None of the values below was calculated or measured; each is a machine-learned estimate of what the named method would yield. Some random noise has been added.

Q: What is the surrogate HSE06 pair binding energy (neutral charge states, negative if unbound) for the nearest-neighbour pair of Cu on the Ge sublattice and an extra Nb atom between lattice sites in SiGe (F-43m)? A: about 1.7 eV.
Method: surrogate HSE06; property: neutral complex binding energy; structure: a single P atom replacing Ge and an extra Al atom between lattice sites side by side in SiGe, ordered as zinc blende (the real alloy is random); value: 0.51 eV.
For one S atom in an interstitial position trapped by the S2V cluster in Si (Fd-3m), we find the surrogate HSE06 interstitial detachment energy (cost of moving the added interstitial far from the cluster, all species neutral) to be about 4.3 eV.
If surrogate HSE06 is used for the CGa2V complex in Si, the resulting full dissociation energy (cost of separating the cluster into a vacancy and individual dopants, all neutral) is 3.0 eV.
[surrogate HSE06] The binding energy of the added interstitial for an extra Ag atom between lattice sites trapped by a vacancy with four Al on neighbouring lattice sites in germanium (remark: all defects neutral) is 2.94 eV.
With the surrogate HSE06 functional, the sequential binding energy (energy with which the preformed neutral cluster holds one further neutral interstitial) for the Ti_i defect trapped by a vacancy decorated with two Zn on adjacent substitutional sites in silicon works out to about 2.4 eV.
This section concerns silicon containing an interstitial N atom attached to a vacant site bordered by three Bi in substitutional positions (remark: all defects neutral), whose interstitial-to-cluster binding energy in surrogate HSE06 is 2.1 eV.
With the surrogate HSE06 functional, the capture energy (drop in energy on adding one neutral interstitial to the neutral cluster) for the complex formed when an extra C atom between lattice sites joins a vacant site bordered by four S in substitutional positions in Ge works out to 1.2 eV.
Within surrogate HSE06, the pair binding energy (neutral charge states, negative if unbound) for a pair of adjacent defects in germanium comprising Al at a site normally held by Ge and one W atom in an interstitial position comes to 1.3 eV.
